ML-r²SCAN gives NiSiO3 in Pnnm, no. 58 an ion-clamped dielectric constant (r²SCAN) of 3.3.
ML-r²SCAN predicts that Ni2Ga3 on AlAs(110) has an interface energy E_int of 1.2 J m⁻².
ML-r²SCAN predicts that glassy Zr68Ni13Cu19 (remark: a learned potential made the glass; the modulus is about 15% above a fully relaxed glass's) has a tensile modulus of 70 GPa.
ML-r²SCAN gives BaLi2F4 in C2/m an E_form of -3.5 eV atom⁻¹.
ML-r²SCAN predicts that Rh solute in Ni at 800 K has a ΔG_seg (bulk → GB) of -0.2 eV.
ML-r²SCAN+rVV10 predicts that Hf0.54Al0.46O0.941N0.553 glass (remark: a learned potential made the glass) has a mass density of 7.3 g/cm³.
ML-GGA-PBEsol gives Sc5MnYb in P4/mmm, no. 123 a room-temperature resistivity of 103 micro-ohm cm.
ML-r²SCAN with HSE06 band edges predicts that interstitial H in BaSiN2 in Cmce (in the growth that favours it most) (remark: further charges may be stable) has a defect formation enthalpy with the Fermi energy at midgap of 1.6 eV.